Surrogate-model predictions

* Pn-3m Cu2O(111) on Fd-3m ZnGa2O4(111): ML-estimated r²SCAN+rVV10 work of separation W_sep 1.92 J m-2
* SmRh(111) on a Ta(110) substrate: ML-estimated r²SCAN+rVV10 work of separation W_sep 3.91 J m-2
* Be(0001) bonded to WO2(111): ML-estimated r²SCAN+rVV10 (remark: this method has passed no lab check, and failed one on pairs that react) work of separation W_sep 1.68 J m-2
* V(111) on a TiGe2(010) substrate: ML-estimated r²SCAN+rVV10 work of separation W_sep 4.2 J m-2
* BaAgP(10-10) on a MgTa2O6(100) substrate: ML-estimated r²SCAN+rVV10 work of separation W_sep 0.59 J m-2
* V(110) bonded to MgF2(101): ML-estimated r²SCAN+rVV10 (remark: this method failed a lab check: a work of adhesion's change between two substrates) work of separation W_sep 0.94 J m-2
* Ti(10-10) on a La2O2Te(101) substrate: ML-estimated r²SCAN+rVV10 (remark: this method failed a lab check: work of separation) work of separation W_sep 1.42 J m-2
* Im-3m Mo(110) on Fm-3m Co2MnAl(100): ML-estimated r²SCAN+rVV10 work of separation W_sep 4.91 J m-2
* Pnma Ni2Si(101) on Fm-3m Pd(110): ML-estimated r²SCAN+rVV10 work of separation W_sep 4.17 J m-2
* Fd-3m TiW(111) [bcc (111)] on R-3m RbLaO2(10-14): ML-estimated r²SCAN+rVV10 (remark: this method failed a lab check: work of separation) work of separation W_sep 1.53 J m-2
* RuAl(110) bonded to PdCoO2(01−12): ML-estimated r²SCAN+rVV10 (remark: this method has passed no lab check, and failed one on pairs that react) work of separation W_sep 2.81 J m-2
* Ba(110) bonded to TaC(110): ML-estimated r²SCAN+rVV10 (remark: this method has passed no lab check, and failed one on pairs that react) work of separation W_sep 2.56 J m-2
* hexagonal MoS2(0001) on an AlAsO4(0001) substrate: ML-estimated r²SCAN+rVV10 work of separation W_sep 0.34 J m-2
* NbSe2(0001) on a Na3Sb(10-10) substrate: ML-estimated r²SCAN+rVV10 (remark: this method failed a lab check: work of separation) work of separation W_sep 0.62 J m-2
* YPd3(100) on a RuAl(110) substrate: ML-estimated r²SCAN+rVV10 work of separation W_sep 3.67 J m-2
* YCo5(10-10) on a Ta2B(101) substrate: ML-estimated r²SCAN+rVV10 work of separation W_sep 5.32 J m-2